Learned estimates of DFT results (not first-principles results)

Compound & Symmetry & Case & Functional & Remark & Result \\
\hline
TiV5(PSe4)6 & P1 & - & ML-r2SCAN+U & - & B_0 23.1 GPa \\
CaP2O6 & P21/c & (001) surface, from the bulk band edges & ML-r2SCAN & - & ionisation energy 9.66 eV \\
orthorhombic Cu2MgSiS4 & Pmn21, no. 31 & (010) slab & ML-r2SCAN & - & ionisation energy 5.29 eV \\
a-Se-Ge-S-Te (20 at.% Ge, 13 at.% S and 10 at.% Te, balance Se) & - & - & ML-r2SCAN+rVV10 & a learned potential made the glass & mass density 4.10 g/cm³ \\
trigonal YCrTeO6 & P-31c, no. 163 & (2-1-16) slab & ML-RPBE & - & C adsorption energy (RPBE) 3.51 eV \\
β-AlIn0.5Ga0.5O3/β-Al0.25In0.5Ga1.25O3 on a (010) β-Al0.5Ga1.5O3 substrate & - & - & an ML model of a dielectric-dependent hybrid + spin-orbit coupling & this method failed a lab check & E_c(β-Al0.25In0.5Ga1.25O3) - E_c(β-AlIn0.5Ga0.5O3) -0.34 eV \\
Ga32BiSb31 & P-43m & - & ML-r2SCAN+rVV10 & - & E_form -0.20 eV/atom \\
rhombohedral KTmS2 & R-3m, no. 166 & - & ML-r2SCAN and r2SCAN+rVV10 & - & static relative permittivity 10.7 \\
amorphous hafnium silicon tantalum oxide (Si/(Hf+Si+Ta) = 0.36, Ta/(Hf+Si+Ta) = 0.12) & - & - & ML-r2SCAN+rVV10 & a learned potential made the glass & elastic modulus 99 GPa \\
interface between largely disordered V3Al and a-ZrO2 & - & - & ML-r2SCAN & a learned potential made the glass; this method failed a lab check & effective metal work function 3.77 eV \\
monoclinic Cu3TaTeSe2S & Cm, no. 8 & (010) slab, from the bulk band edges & ML-r2SCAN & - & ionisation energy 4.86 eV \\
ScNi2Si2 & I4/mmm & (110) surface & ML-r2SCAN & - & surface energy per unit area 1.84 J m⁻² \\